Estimates, from a fitted model

# ML-estimated melting point [kelvin]; ML-estimated Debye temperature [K]; ML-estimated hardness [GPa]; ML-estimated elastic modulus [GPa]; ML-estimated highest zone-center phonon frequency [cm⁻¹]
Mg$_{5}$CdIn$_{6}$Se$_{15}$ 1248, 202, 2.03, 42.6, 315
V$_{3}$Sr$_{2}$Mg$_{8}$ 1010, 300, 1.92, 58, 292
CeTl$_{3}$Br$_{6}$ 775, 119, 0.53, 21.3, 163
YbGaO3 2213, 481, 12.5, 231, 696
Cs3SmI6 949, 96.0, 0.50, 12.7, 134
TbB66 2286, 1179, 32.1, 391, 1212
GaAs$_{0.94}$Sb$_{0.06}$ 1361, 338, 6.5, 108, 270
ZnGe2S7Cu4 1189, 335, 3.72, 87, 400